Estimates for ideal, clean interfaces

| formula | theory | remark | work of separation [J/m²] |
|---|---|---|---|
| Fe(110) [Im-3m]/Ta3B2(100) [P4/mbm] interface | ML-estimated r2SCAN+rVV10 | - | 4.99 |
| Pm-3m NbO(100) on P4/nmm LaOF(100) | ML-estimated r2SCAN+rVV10 | this method failed a lab check: work of separation | 1.32 |
| Ta2GaC(0001) [P63/mmc]/In2Si2O7(110) [C2/m] interface | ML-estimated r2SCAN+rVV10 | this method failed a lab check: work of separation | 2.87 |
| AlAs(110) [F-43m]/Pb2ZrTiO6(110) [I4mm] [perovskite (100)] interface | ML-estimated r2SCAN+rVV10 | - | 1.23 |
| SrGa4(103) [I4/mmm]/SrAg5(10-10) [P6/mmm] interface | ML-estimated r2SCAN+rVV10 | - | 1.46 |
| Y(0001) on CoSi2(110) (fluorite structure) | ML-estimated r2SCAN+rVV10 | this method has passed no lab check, and failed one on pairs that react | 3.32 |
| P6/mmm TiB2(10-12) on Fm-3m PbSe(111) | ML-estimated r2SCAN+rVV10 | this method failed a lab check: work of separation | 2.18 |
| YbIn(110) [Pm-3m]/Tm(0001) [P63/mmc] interface | ML-estimated r2SCAN+rVV10 | - | 2.24 |